All results below come from a machine-learned surrogate that estimates what the named method would give; none is a calculation or measurement. Some random noise has been added.

Estimated interface segregation energy for a single In atom replacing Si at the interface that Si(001) forms with NbRh3 (relaxed from COD 1539040) (remark: an idealized interface) (ML-r2SCAN): about -2.2 eV.
For reference, the ML-r2SCAN dopant segregation energy for an interstitial Ti atom sitting between the Y5Ge3 (Mn5Si3 type) film and the Si(111) surface (remark: an idealized interface) is about -1.2 eV.
ML-r2SCAN predicts the segregation energy (minimum dopant energy over interface sites minus its energy within the semiconductor) for an extra Pt atom between lattice sites at an interface site in the VGe2/Ge(110) stack (remark: an idealized interface) to be -2.2 eV.
The ML-r2SCAN result for the segregation energy (negative when the best interface site is more stable than a site inside the semiconductor) of the AuCu3 (relaxed from COD 9013496)/SiGe(001) heterointerface hosting a substitutional Ga atom (remark: an idealized interface) is -0.32 eV.
For an interstitial Ru atom at the boundary between Ge(111) and a film of Mo3Ge (remark: an idealized interface), the ML-r2SCAN interfacial dopant segregation energy is -2.3 eV.
For an interstitial Pt atom at the junction of VRh and Ge(001) (remark: an idealized interface), ML-r2SCAN gives the segregation energy (best interface site versus semiconductor bulk, negative values favour pile-up) as about -1.42 eV.
For the Pt_i defect at the Sn/Si(111) interface (remark: an idealized interface), the best-site segregation energy (interface minus semiconductor interior) expected from ML-r2SCAN is about -2.03 eV.
Our ML-r2SCAN estimate of the segregation energy (minimum dopant energy over interface sites minus its energy within the semiconductor) for Al substituting for Si at the boundary between Si(001) and a film of ScGe (remark: an idealized interface) is about -1.5 eV.
Modelling one Be atom in place of a host Si atom at the interface of TaCr2 on Si(111) (remark: an idealized interface) with ML-r2SCAN, one finds that the interfacial dopant segregation energy is -1.7 eV.
Note that the ML-r2SCAN segregation energy (negative when the best interface site is more stable than a site inside the semiconductor) for an extra Sc atom between lattice sites located at the SiGe(001)/LaRh2 (relaxed from COD 1539384) boundary (remark: an idealized interface) is -1.75 eV.
The ML-r2SCAN prediction for the energy of segregation (dopant at the optimal interface site minus dopant in the semiconductor) of Ga on a host lattice site at the plane of contact between Mo and Si(111) (remark: an idealized interface) is about -0.8 eV.
ML-r2SCAN predicts the segregation energy (best interface site versus semiconductor bulk, negative values favour pile-up) for an extra W atom between lattice sites at an interface site in the ScGe/Si(001) stack (remark: an idealized interface) to be -3.06 eV.
Using ML-r2SCAN, we find that the energy of segregation (dopant at the optimal interface site minus dopant in the semiconductor) for the Pb (fcc)/Si(001) interface with a single Mo interstitial (remark: an idealized interface) is about -1.45 eV.
